Predictions of a model fitted to DFT for real and hypothetical materials (not first-principles results)

Task: estimate the ML-PBEsol result for Ag3Te2 (space group R-3m, #166).
Answer: modulus of rigidity (G) 14 GPa

Q: What does ML-HSE06 + spin-orbit coupling give for In0.5625Al0.4375P/In0.0625Al0.9375As on Ge(110) (remark: this method failed a lab check)?
A: The ΔE_v (first layer relative to the second layer) is -0.2 eV.

Q: What does ML-r2SCAN+rVV10 give for V2NiSe6 in bilayer form (remark: this method failed a lab check)?
A: The work of separation W_sep is 0.36 J m-2.

Task: estimate the ML-HSE06 result for CuCoO (space group Amm2).
Answer: estimated bandgap energy 0.0 eV

Q: What does ML-r2SCAN+U+rVV10 give for Ti3CuSi3PbO14 (space group Pmma)?
A: The modulus of rigidity (G) is 64 GPa.

Q: What does ML-r2SCAN+rVV10 give for SrFe2Ni2SnO8 (space group Cmmm) (temperature: 300)?
A: The mean κ_lat at 300 K with no phonon–isotope scattering (r2SCAN phonon BTE) is 5 W/mK.

Task: estimate the ML-r2SCAN+rVV10 result for the ZrSiSe/monolayer SnO junction.
Answer: ideal work of separation (unrelaxed) 0.3 J m-2

Q: What does ML-r2SCAN+rVV10 with HSE06 band edges give for antimony substituting for selenium in zinc phosphorus triselenide (space group R-3, #148) (remark: further charges may be stable)?
A: The ε(1−/0) − E_v is 1.0 eV.

Task: estimate the ML-r2SCAN with HSE06 band edges result for an oxygen vacancy in Lu4Hf3O12 (space group P-1, #2) (remark: further charges may be stable).
Answer: ε(0/1+) − E_v 4.2 eV

Task: estimate the ML-RPBE result for the (110) facet of Ca4Rh (space group I41/amd, #141).
Answer: RPBE-calculated hydrogen adsorption energy ΔE_H* -0.6 eV

Task: estimate the ML-HSE06 result for Li2Ni3F8 (space group C2/m).
Answer: electronic dielectric constant 2.2

Q: What does ML-r2SCAN+U give for K2Zn3F8 (space group C2/m)?
A: The CBM effective mass is 0.5 m₀.

Task: estimate the ML-r2SCAN+rVV10 with HSE06 band edges result for hexagonal GaN (0001)A on hexagonal GaS (0001).
Answer: ΔE_v (film relative to the substrate) -2.0 eV

Task: estimate the ML-r²SCAN result for Ta2Co2AlSb (space group Cmc21, #36).
Answer: ε(0) 33

Q: What does ML-r2SCAN+rVV10 give for glassy Sb24Ge15Se61 (remark: a learned potential made the glass)?
A: The ρ is 4.8 g/cm³.

Task: estimate the ML-r2SCAN+rVV10 result for the ζ-Fe2N-structured V2C (111)/Mo (110) interface (remark: this method failed a lab check).
Answer: W_sep 4.5 J m-2

Task: estimate the ML-r2SCAN+rVV10 result for the MnP-structured PtSi (011)/Ni (001) interface (remark: this method failed a lab check).
Answer: W_sep 3.6 J m-2

Task: estimate the ML model of a dielectric-dependent hybrid + spin-orbit coupling result for NaTaO3/KTaO3 (substrate: BaSn0.75Ti0.25O3(001)) (remark: this method failed a lab check).
Answer: ΔE_c (second layer relative to the first layer) -0.3 eV

Q: What does ML-r2SCAN with HSE06's shift give for amorphous Ga21Ge13Se66 (remark: a learned potential made the glass; this method failed a lab check)?
A: The estimated optical gap E_opt from Tauc extrapolation is 1.6 eV.

Q: What does ML-r²SCAN give for VNi7 (space group Fm-3m, #225)?
A: The incompressibility is 223 GPa.

Task: estimate the ML model of a learned potential result for amorphous Al64Sc36 oxynitride with 15% N.
Answer: ρ 3.3 g/cm³

Q: What does ML-r²SCAN give for Zr7TaN8 (space group P-6m2, #187)?
A: The incompressibility is 274 GPa.

Q: What does ML-r²SCAN give for the (211) facet of Rh2FeSi (space group I4/mmm, #139)?
A: The surface energy per unit area is 2.0 J m-2.

Q: What does ML-r2SCAN+rVV10 with HSE06 band edges give for rhombohedral SrCN2 (01-12) on tetragonal SnO2 (100)?
A: The ΔE_v (film relative to the substrate) is 1.7 eV.